Within ML-r²SCAN+rVV10 with HSE06 band edges, face-centered cubic Ag (110) on hexagonal AlN (101̄0) (remark: this method failed a lab check) is found to have an n-type Schottky barrier height of 3.1 eV.